Ge/Si0.5Ge0.375Sn0.125 on GaAs(001) was studied in ML-HSE06 + SOC (remark: this method failed a lab check), where its valence band step from Si₀.₅Ge₀.₃₇₅Sn₀.₁₂₅ to Ge equals 0.21 eV.
Within ML-r2SCAN+rVV10 with HSE06 band edges, a Co(0001) contact to 1L-MoSi₂N₄ (remark: this method failed a lab check) is found to have a φBn of 0.40 eV.
Within ML-r²SCAN, CaAg₂In in P6₃/mmc, no. 194 is found to have a modulus of rigidity (G) of 23.9 GPa.
C₁₃H₁₅ClINO₂ in P1̄, no. 2 was studied in ML-r2SCAN+rVV10, where its average electron effective mass equals 6.6 mₑ.